A fitted model's guesses (not calculations).

We ran ML-HSE on Zn6GeF16 (I-43m) and found that its predicted band gap is 6.31 eV.